{"formula": "TiAl2MgN4", "sg": "I-42m, #121", "case": "Ti vacancy, growth conditions giving the lowest defect formation energy", "xc": "ML-r²SCAN with HSE06 band edges", "remark": "further charges may be stable", "formation energy (EF = Eg/2) [eV]": 7.71}
{"formula": "film of a-B0.9Ca0.1O1.45 on GaN", "xc": "ML-r²SCAN with hybrid band edges", "remark": "a learned potential made the glass; this method failed a lab check", "ΔEc (B0.9Ca0.1O1.45 minus GaN) [eV]": 4.29}
{"formula": "2H delafossite AlAgO2", "case": "N at the O position", "xc": "ML-HSE06", "remark": "further charges may be stable", "acceptor ionization energy (-1/0) [eV]": 1.02}
{"formula": "trigonal Sm2O2S(01-11)/cubic RuTe2(100) interface, coincidence cell 2", "xc": "ML-r²SCAN+rVV10", "remark": "this method failed a lab check", "work of interfacial separation [J/m2]": 0.49}
{"formula": "amorphous Zr83Y17 oxide", "xc": "ML-r²SCAN with HSE06's shift", "remark": "a learned potential made the glass; this method failed a lab check", "estimated Tauc band gap [eV]": 5.12}
{"formula": "Na2CaSnS4", "sg": "I-42m", "xc": "ML-r²SCAN+rVV10", "effective mass of holes [m0]": 1.42}
{"formula": "a-As11Ga28Te61", "xc": "an ML model of a learned potential", "specific mass [g/cm³]": 5.20}
{"formula": "HgCuOI", "sg": "Pna21, #33", "xc": "ML-r²SCAN+rVV10", "electron band mass [m0]": 0.45}
{"formula": "a-Ga6Ge11Sb4Te79", "xc": "an ML model of a learned potential", "specific mass [g/cm³]": 5.53}
{"formula": "β-Ca3N2 (10-11) surface", "case": "from the bulk band edges", "xc": "ML-r2SCAN", "ionization potential (IP) [eV]": 2.90}
{"formula": "Zn0.5625Cd0.25Mg0.1875Te/InSb0.3125P0.6875 heterostructure, coherently strained to (001)-oriented InAs", "xc": "ML-HSE06 + spin-orbit coupling", "remark": "this method failed a lab check", "conduction band offset of InP0.6875Sb0.3125 with respect to Zn0.5625Cd0.25Mg0.1875Te [eV]": -1.06}
{"formula": "Zr6BBi2", "sg": "P-62m, #189", "xc": "ML-PBEsol", "resistivity ρ at 300 K [μΩ cm]": 55}